ML estimates for materials that may not exist:

With ML-DFT-r2SCAN, we obtain for O12W3Y2 in #167 an elastic constant (C44) of 17 GPa.